Task: estimate the ML-r2SCAN result for glassy Ti67Cu14Ta3N16 (remark: a learned potential made the glass).
Answer: energy of formation -0.52 eV/atom

Q: What does ML-r2SCAN+rVV10 give for amorphous Ge33Sn22Se45 (remark: a learned potential made the glass)?
A: The energy of formation is -0.17 eV/atom.

Task: estimate the ML-r2SCAN+rVV10 result for amorphous Si50P50 at 2.219 g/cm³ (remark: a learned potential made the glass).
Answer: energy of formation 0.04 eV/atom

Task: estimate the ML-r2SCAN+rVV10 result for glassy Si10B29N61 (at.%, density 2.225 g/cm³) (remark: a learned potential made the glass).
Answer: energy of formation -1.00 eV/atom